Surrogate-model predictions

Calculations on a LaZn(100)/Pd7Se4(010) junction with estimated r²SCAN+rVV10 yield a W_sep of 3.4 J m⁻².
With estimated r²SCAN+rVV10, we obtain for Pbam Ti9Se2(100) on Pm-3m NbIr3(110) a W_sep of 5.9 J m⁻².
Calculations on Fd-3m LaPt2(100) on Pnma Ru2Si(001) with estimated r²SCAN+rVV10 yield a W_sep of 3.1 J m⁻².
With estimated r²SCAN+rVV10, we obtain for a TiO(20-1)/ZnSe(100) junction (remark: this method failed a lab check: work of separation) a W_sep of 1.2 J m⁻².
Calculations on CuAu(101) on BaF2(110) (fluorite structure) with estimated r²SCAN+rVV10 (remark: this method failed a lab check: a work of adhesion's change between two substrates) yield a W_sep of 0.4 J m⁻².
With estimated r²SCAN+rVV10, we obtain for a HoTl(100)/ZnGa2O4(100) junction (remark: this method failed a lab check: work of separation) a W_sep of 4.2 J m⁻².
Calculations on a TbMg(110)/cubic TaN(100) junction with estimated r²SCAN+rVV10 yield a W_sep of 2.3 J m⁻².
Calculations on a Hf2Ge(101)/V(111) junction with estimated r²SCAN+rVV10 yield a W_sep of 4 J m⁻².
With estimated r²SCAN+rVV10, we obtain for a ZrTe3(001)/P2O5(100) junction (remark: this method failed a lab check: work of separation) a W_sep of 0.2 J m⁻².
Calculations on a Mn5Ge3(10-10)/AlB2-type YSi2(10-10) junction with estimated r²SCAN+rVV10 yield a W_sep of 2.1 J m⁻².
Calculations on R-3m CuGaO2(01-12) on Pmn21 Cu2ZnSiS4(010) with estimated r²SCAN+rVV10 yield a W_sep of 0.7 J m⁻².
Calculations on Fm-3m Ca(100) on R-3m NaYS2(10-14) with estimated r²SCAN+rVV10 (remark: this method failed a lab check: work of separation) yield a W_sep of 1 J m⁻².